At the ML-r2SCAN+rVV10 level, a NaCl(110) (Fm-3m)/NbPd3(112) (I4/mmm) stack shows a shortest distance across of 2.52 Å.

According to ML-r2SCAN+rVV10, Cr2GeTe6 [Immm] has a formation energy with spin-orbit coupling of -0.18 eV/atom.

According to ML-r2SCAN, Ir6Pt5Zn [Cmmm] has a permittivity at 633 nm (ε1) of -25.3.

At the ML-r2SCAN+rVV10 level, Cr(110) on PtCoO2(11−20) (delafossite structure) shows a spacing of 1.61 Å.

According to ML-r2SCAN, UBe7Zn7Ge14N30 [P4/mmm] (T/K = 300) has a lattice thermal conductivity (c) of 23.5 W/(m K).

According to ML-r2SCAN shifted to the HSE06 gap, Sr2ScPaS6 [P21/c] has an onset of direct absorption at 1 per μm of 3.18 eV.

According to ML-r2SCAN+rVV10, OsBiSe [P21/c] has a predicted least direct gap of 0.97 eV.

At the ML-r2SCAN level, CaIrGe2 [Cmcm] shows a bulk over shear modulus of 2.78.